Machine-learning estimates, not calculations

ML-estimated r2SCAN+rVV10 gives NiSb₂(010) [Pnnm] on a Ni₃B(001) [Pnma] substrate an interfacial work of separation of 2.93 J/m².

ML-estimated r2SCAN+rVV10 predicts that LiZn(100) [Fd3̄m] on a Fe(110) [Im3̄m] substrate has an interfacial work of separation of 2.71 J/m².

ML-estimated r2SCAN+rVV10 predicts that Mg(0001) [P6₃/mmc] on a LiTl(100) [Pm3̄m] substrate has an interfacial work of separation of 1.14 J/m².

ML-estimated r2SCAN+rVV10 predicts that HfB₁₂(110) [Fm3̄m] on a TaP(103) [I4₁md] substrate has an interfacial work of separation of 3.06 J/m².

ML-estimated r2SCAN+rVV10 predicts that TiO₂(110) [P4₂/mnm] on a CdS(110) [F4̄3m] substrate has an interfacial work of separation of 0.35 J/m².

ML-estimated r2SCAN+rVV10 gives Im-3m Nb(100) on Pnma Ni2Ge(100) an interfacial work of separation of 3.83 J/m².

ML-estimated r2SCAN+rVV10 predicts that Al(001) on Ti-ended Ti2SnC(0001) (211 MAX structure) (remark: this method has passed no lab check, and failed one on pairs that react) has an interfacial work of separation of 3.99 J/m².

ML-estimated r2SCAN+rVV10 predicts that Ru₇B₃(101̄0) [P6₃mc] on a WN(0001) [P6̄m2] substrate has an interfacial work of separation of 6.26 J/m².